Compound & Symmetry & Method & B0 [GPa] \\
\hline
K2ZrTeS2 & Cmcm & ML-r2SCAN+rVV10 & 28.6 \\
Ga5Tl3HfSb2P6O34 & C2/m & ML-r2SCAN+rVV10 & 137 \\
P4O6 & P2_1/m & ML-r²SCAN & 10.0 \\
Ge3TeS2 & C2 & ML-r2SCAN+rVV10 & 24.9 \\
MoNi13Zn2 & I4/mmm & ML-r²SCAN & 213 \\
Pb8Rh6PdIrZr10 & C2/m & ML-r²SCAN & 126 \\
AuNiTe & P2_1/m & ML-r2SCAN+rVV10 & 70 \\
Y2Ga2RhPd4Zn3 & Pm & ML-r²SCAN & 122 \\